Machine-learning estimates, not calculations

When interstitial Be beside Cl substituting for C in 3C-SiC is calculated with ML-predicted HSE06, the defect-pair binding energy for Cl_C(+3) + Be_i(+2) → Cl_C–Be_i(+5) is -2.43 eV.
When the Ga_Si-H_Si complex in diamond cubic Si is calculated with ML-HSE06 (remark: shallow levels aren't counted), the 0/-1 level relative to the VBM is 0.08 eV.